Approximate values from a learned model for materials that may not exist

Task: estimate the ML-r²SCAN result for Be1 Cu1 In4 S8 (R3m, #160).
Answer: plasma frequency 1.3 eV

Q: What does ML-r²SCAN give for SiC4N4H10 (C2/c, #15)?
A: The effective hole mass is 5 m₀.